Task: estimate the ML-r2SCAN+rVV10 result for the (0001) surface of BaCa2As2 (P63/mmc).
Answer: energy of occupied surface states above the valence band maximum 0.155 eV

Task: estimate the ML-r²SCAN result for monoclinic Ca2Sb2O7(100) (P2_1).
Answer: energy of occupied surface states above the valence band maximum 0.531 eV

Task: estimate the ML-r²SCAN result for the (100) surface of CsNiO2 (P1).
Answer: energy of occupied surface states above the valence band maximum 0.160 eV

Q: What does ML-r2SCAN+U give for monoclinic MnMgSi2O6(11-1) (C2/c)?
A: The energy of occupied surface states above the valence band maximum is 0.255 eV.